## CaGa2O4 [#14], lithium substituting for calcium, defect formation energy minimized over growth conditions
ML-r2SCAN with HSE06 band edges results
remark: further charges may be stable
formation energy with the Fermi level at midgap: 1.45 eV

## AgZnGaTe3 [#8], iron substituting for zinc, defect formation energy minimized over growth conditions
ML-r2SCAN+rVV10 with HSE06 band edges results
remark: further charges may be stable
formation energy with the Fermi level at midgap: 0.34 eV

## ZnS [P63mc], interstitial S, in the growth that favours it most
ML-r2SCAN with HSE06 band edges results
remark: further charges may be stable
formation energy with the Fermi level at midgap: 2.31 eV

## ordered Ga0.75Al0.25N [#121], nitrogen self-interstitial, defect formation energy minimized over growth conditions
ML-r2SCAN with HSE06 band edges results
remark: further charges may be stable
formation energy with the Fermi level at midgap: 5.63 eV